Values estimated by a neural network for real and hypothetical materials (not first-principles results):

With ML-GGA-PBEsol, we obtain for the (0001) surface of Ag4Au2Al3 [R-3m] a work function of 4.39 eV.